At the ML-r2SCAN and r2SCAN+rVV10 level, triclinic Ga6CdMg2SiGe2Sb12 (P-1, #2) shows a high-frequency polarizability α∞ of 85 Å³ per formula unit.
At the ML-DFT-r2SCAN level, orthorhombic NaK3P2O7 (C222_1, #20) shows a high-frequency polarizability α∞ of 14.1 Å³ per formula unit.
At the ML-DFT-HSE06 level, monoclinic K3GeTe3 (C2/c, #15) shows a high-frequency polarizability α∞ of 36.3 Å³ per formula unit.
According to ML-DFT-HSE06, monoclinic C14H12CoN4O5 (C2/m, #12) has a high-frequency polarizability α∞ of 32.0 Å³ per formula unit.
According to ML-DFT-HSE06, orthorhombic Ga6Ca5O14 (Cmc2_1, #36) has a high-frequency polarizability α∞ of 32.4 Å³ per formula unit.
At the ML-DFT-r2SCAN level, CsSbIF3 (I-42m) shows a high-frequency polarizability α∞ of 16.8 Å³ per formula unit.
According to ML-DFT-HSE06, monoclinic ScYRb2Se4 (P2/m, #10) has a high-frequency polarizability α∞ of 30.6 Å³ per formula unit.
At the ML-DFT-HSE06 level, tetragonal TaScPtO6 (P4_2nm, #102) shows a high-frequency polarizability α∞ of 14.8 Å³ per formula unit.
According to ML-r2SCAN and r2SCAN+rVV10, orthorhombic N6H12Cl2SiTe2 (Cmc2_1, #36) has a high-frequency polarizability α∞ of 31.9 Å³ per formula unit.
According to ML-DFT-r2SCAN, rhombohedral LaBO3 (R-3c, #167) has a high-frequency polarizability α∞ of 7.0 Å³ per formula unit.
At the ML-DFT-HSE06 level, La2Hf2O5S2 (I4/mmm) shows a high-frequency polarizability α∞ of 25.2 Å³ per formula unit.
According to ML-DFT-HSE06, orthorhombic SrCs2SiO4 (Cmc2_1, #36) has a high-frequency polarizability α∞ of 14.3 Å³ per formula unit.